Read every value below as a machine-learned estimate of what the stated method would give, not as a calculation or measurement. Some random noise has been added.

For the Ti interstitial trapped by a cluster of two Te substituted next to a vacancy in Si (remark: all defects neutral), the stepwise interstitial binding energy expected from ML-predicted HSE06 is about 1.92 eV.
The ML-predicted HSE06 value of the defect-defect binding energy for a vacant Sb site and one W atom in place of a host Ga atom in adjacent positions in the zinc-blende GaSb lattice (remark: all defects neutral) is 1.1 eV.
With exchange and correlation described by ML-predicted HSE06, the pair stabilization energy (energy saved by combining two neutral defects into a neutral complex) for vanadium at an interstitial site and one Cl atom in an interstitial position on neighbouring sites in Si is -0.1 eV.
For reference, the ML-predicted HSE06 binding energy (separated minus paired, all defects neutral) for a single Cr interstitial immediately neighbouring substitutional Mn on the Zn site in crystalline InGaZnO4, with Ga and Zn ordered in rows is 2.3 eV.
The short answer is that the ML-predicted HSE06 defect-pair binding energy for Pd occupying one Si site as a nearest neighbour of one Cu atom in an interstitial position in SiGe (remark: all defects neutral) is 1.67 eV.
ML-predicted HSE06 puts the binding energy (neutral pair relative to its separate neutral parts, positive if bound) for the nearest-neighbour configuration of an interstitial Sc atom and C on the Si sublattice in Si (Fd-3m) at 0.4 eV.
Our ML-predicted r2SCAN estimate of the segregation energy (dopant energy at the best interface site minus that inside the semiconductor) for a single Zn interstitial where Pt2Ge (Fe2P type) meets Ge(001) (remark: an idealized interface) is -2.6 eV.
ML-predicted HSE06 predicts the pair dissociation energy (energy needed to split the neutral pair into isolated neutral defects) for the first-neighbour pair formed by one C atom in an interstitial position and Ag on the Ge sublattice in germanium to be about 1.8 eV.
The relaxed interfacial work of separation that ML-predicted r2SCAN+rVV10 assigns to Mo(110) on Ni2Si(100) (Co2Si structure) with 12.9 atoms/nm² of O between them (remark: this method has passed no lab check, and failed one on pairs that react) is about 1.27 J/m².
Turning to the first-neighbour pair formed by substitutional Y on the Ge site and an extra Au atom between lattice sites in SiGe, ordered as zinc blende (the real alloy is random), the ML-predicted HSE06 defect binding energy (pair and separate parts all uncharged, positive means bound) amounts to 2.5 eV.
According to ML-predicted r2SCAN, the interfacial segregation energy (energy at the preferred interface site, taking the semiconductor interior as zero) for the Sc5Si3 (Mn5Si3 type)/Ge(001) interface with Al substituting for Ge (remark: an idealized interface) equals about -0.62 eV.
At the ML-predicted HSE06 level, the defect binding energy (pair and separate parts all uncharged, positive means bound) for a defect pair in SiGe, ordered as zinc blende (the real alloy is random) with the C interstitial next to substitutional P on the Si site is about 0.87 eV.
In ML-predicted HSE06, the binding energy (separated minus paired, all defects neutral) associated with substitutional Ni on the Ge site paired with the Nb_Ge substitutional defect at nearest-neighbour distance in SiGe, ordered as zinc blende (the real alloy is random) is 1.54 eV.
Property: total binding energy (neutral cluster relative to all its separate neutral parts, positive if bound); system: the SbAsV cluster in silicon; ML-predicted HSE06 value: about 3.5 eV.
